# Predictions of a model fitted to DFT for possibly hypothetical materials

Y₂InB₂ (yttrium indium boride) [No. 65] was studied in ML-r2SCAN, where its estimated energy gap equals 0.0 eV.
Ca2RhF8 [C2/m] was studied in ML-r2SCAN, where its estimated energy gap equals 0.6 eV.
NaLiPaS3 [P21/m] was studied in ML-r2SCANh, where its estimated energy gap equals 1.5 eV.
Ni₂AuIr₂S₂ (nickel gold iridium sulfide) [No. 166] was studied in ML-r2SCAN, where its estimated energy gap equals 0.0 eV.
Mg₂PtGa₆ intermetallic [No. 164] was studied in ML-r2SCAN, where its estimated energy gap equals 0.0 eV.
Within ML-r2SCAN, HfZr₂C₂ (hafnium zirconium carbide) [No. 139] is found to have an estimated energy gap of 0.0 eV.
Mn12TeP3 [P1] was studied in ML-r2SCAN, where its estimated energy gap equals 0.0 eV.
Within ML-r2SCAN, MgPd₈Si₃ [No. 156] is found to have an estimated energy gap of 0.0 eV.
Within ML-r2SCAN, Fe₇Ta₃O₁₈ (iron tantalum oxide) [No. 149] is found to have an estimated energy gap of 1.3 eV.
GeTeTi [No. 71] was studied in ML-r2SCAN, where its estimated energy gap equals 0.0 eV.
Cs₂PaF₇ (cesium protactinium fluoride) [No. 15] was studied in ML-r2SCAN, where its estimated energy gap equals 4.6 eV.
Ta₂Mo₉ intermetallic [No. 12] was studied in ML-r2SCAN, where its estimated energy gap equals 0.0 eV.